Crystal & Symmetry & System & Method & Result \\
\hline
HgBi2S2O6 & R-3 & (01-12) surface & ML-r2SCAN meta-GGA & IP 5.58 eV \\
Sn$_9$Sb$_6$OFe$_2$ (132) & Cm & - & ML-RPBE & DFT-RPBE adsorption energy E$_{ads}$ of N 0.62 eV \\